Predictions of a model fitted to DFT for materials that may not exist (not calculations).

fergusonite NbNdO₄ by ML-r2SCAN meta-GGA => zero point energy 65.4 meV/atom
monoclinic Cu₂Li₆KP₃ (C2/c, monoclinic) by ML-r2SCAN meta-GGA => zero point energy 48.0 meV/atom
monoclinic Ta₂Hf₃C₄ (C2/m, monoclinic) by ML-r2SCAN meta-GGA => zero point energy 64.9 meV/atom
hexagonal Ba₃Sb₆Si₄O₂₆ (P6̄2m, hexagonal) by ML-r2SCAN meta-GGA => zero point energy 80 meV/atom
monoclinic TlRbCO₃ (C2/m, monoclinic) by ML-r2SCAN meta-GGA => zero point energy 76 meV/atom
monoclinic Ba₃NiGa₂O₈ (C2, monoclinic) by ML-r2SCAN+U => zero point energy 55.2 meV/atom
tetragonal HfLaGe (I4/mmm, tetragonal) by ML-r2SCAN meta-GGA => zero point energy 21.3 meV/atom
monoclinic Ta₄Rb₂O₁₁ (C2/m, monoclinic) by ML-r2SCAN meta-GGA => zero point energy 64.4 meV/atom
orthorhombic Ce₂SiSe₄Te (Pbcm, orthorhombic) by ML-r2SCAN+U => zero point energy 27.8 meV/atom
triclinic NiCa₂S₄O₁₀Cl₂ (P1̄, triclinic) by ML-r2SCAN+U => zero point energy 74.7 meV/atom
triclinic SnMgRa₂Te₄Se₁₃ (P1̄, triclinic) by ML-r2SCAN+rVV10 => zero point energy 22.0 meV/atom
monoclinic Hg₂RbBr₅ (P2₁/m, monoclinic) by ML-r2SCAN+rVV10 => zero point energy 15.3 meV/atom
hexagonal W₂NaYS₈ (P6₃mc, hexagonal) by ML-r2SCAN meta-GGA => zero point energy 39.9 meV/atom
triclinic ZrCu₂O₂S (P1, triclinic) by ML-r2SCAN meta-GGA => zero point energy 48.6 meV/atom
orthorhombic AuRb₃Si₄ (Pmmn, orthorhombic) by ML-r2SCAN meta-GGA => zero point energy 29.7 meV/atom
trigonal Zn₂Mg₂CaO₅ (P3m1, trigonal) by ML-r2SCAN meta-GGA => zero point energy 62.8 meV/atom
orthorhombic Ga₂Mn₃ (Pnma, orthorhombic) by ML-r2SCAN meta-GGA => zero point energy 32.0 meV/atom
monoclinic C₁₃H₁₁NO (P2₁, monoclinic) by ML-r2SCAN meta-GGA => zero point energy 209 meV/atom
monoclinic Al₃O₅H (C2/c, monoclinic) by ML-r2SCAN meta-GGA => zero point energy 117 meV/atom
tetragonal Zn₄Ni₄Sc₃ (P4/mbm, tetragonal) by ML-r2SCAN meta-GGA => zero point energy 30.6 meV/atom
monoclinic Ca₂BF₇ (C2/c, monoclinic) by ML-r2SCAN meta-GGA => zero point energy 67.1 meV/atom
cubic NbCoSn₂O₆ (Fm3̄m, cubic) by ML-r2SCAN+U => zero point energy 55.1 meV/atom
orthorhombic V₂O₅ (Cmcm, orthorhombic) by ML-r2SCAN meta-GGA => zero point energy 78 meV/atom
V2CH (P-3m1) by ML-r2SCAN meta-GGA => zero point energy 109 meV/atom
orthorhombic Y₄Dy₂O₉ (P2₁2₁2, orthorhombic) by ML-r2SCAN meta-GGA => zero point energy 58.1 meV/atom
YRh8Fe4 (Cm) by ML-r2SCAN meta-GGA => zero point energy 31.0 meV/atom
Zr3Co (Fm-3m) by ML-r2SCAN meta-GGA => zero point energy 24.3 meV/atom
Na2MgGeTe2Se2 (C2) by ML-r2SCAN+rVV10 => zero point energy 25.6 meV/atom
rhombohedral Rh₃Sn₆In₃Na₈F₃₈ (R3̄, rhombohedral) by ML-r2SCAN meta-GGA => zero point energy 44.8 meV/atom
MgMnSn2O5 (P-1) by ML-r2SCAN+U => zero point energy 59.2 meV/atom
rhombohedral Ni₆Mn₇Zr₆Ge₃As₁₁ (R3m, rhombohedral) by ML-r2SCAN meta-GGA => zero point energy 32.7 meV/atom
VPW2Se4S4 (C2/m) by ML-r2SCAN+rVV10 => zero point energy 44.6 meV/atom